Estimated by a model fitted to DFT

According to surrogate DFT (r2SCAN), vacancy-mediated tungsten diffusion on the zinc sublattice in zinc-blende ZnSe in F-43m, cubic (q = +2) has a migration barrier of 2.02 eV.